compound & functional & remark & Schottky barrier Φn [eV] \\
\hline
monolayer Bi2Te3 on ZrTe2 & ML-r2SCAN+rVV10 with HSE06 band edges & this method failed a lab check & -0.07 \\
ML ZrNCl supported on NbS2 & ML-r2SCAN+rVV10 with HSE06 band edges & this method failed a lab check & 1.65 \\
ML α-In2Se3 (tetrahedral In down) supported on TiN(100) & ML-r2SCAN+rVV10 with HSE06 band edges & this method failed a lab check & -0.11 \\
ML HfS2 supported on Ru(11-20) & ML-r2SCAN+rVV10 with HSE06 band edges & this method failed a lab check & 0.63 \\
ML h-BN supported on Mg(0001) & ML-r2SCAN+rVV10 with HSE06 band edges & this method failed a lab check & 2.53 \\
ML PdSe2 supported on Al(110) & ML-r2SCAN+rVV10 with HSE06 band edges & this method failed a lab check & 0.87 \\
ML phosphorene supported on AuAl2(111) & ML-r2SCAN+rVV10 with HSE06 band edges & this method failed a lab check & 0.42 \\
monolayer Bi2Te3 on Ag(100) & ML-r2SCAN+rVV10 with HSE06 band edges & this method failed a lab check & -0.81 \\
ML GeSe supported on Ir(110) & ML-r2SCAN+rVV10 with HSE06 band edges & this method failed a lab check & 0.83 \\
monolayer HfSe2 on ZrC(100) & ML-r2SCAN+rVV10 with HSE06 band edges & this method failed a lab check & 0.17 \\
ML PtSe2 supported on V(110) & ML-r2SCAN+rVV10 with HSE06 band edges & this method failed a lab check & 1.48 \\
monolayer BiOCl on MoSi2(110) & ML-r2SCAN+rVV10 with HSE06 band edges & this method failed a lab check & -0.45 \\